| compound | space group | theory | remark | result |
|---|---|---|---|---|
| Rb<sub>2</sub>Pu<sub>2</sub>ZnH<sub>10</sub> | P-1 | ML-DFT-r2SCAN | - | low-frequency dielectric constant 10.3 |
| amorphous Ge–Sb–S (10 at.% Ge, 25 at.% Sb and 65 at.% S) | - | ML-DFT-HSE06 | a learned potential made the glass | predicted E<sub>g</sub> excluding tail states 2.57 eV |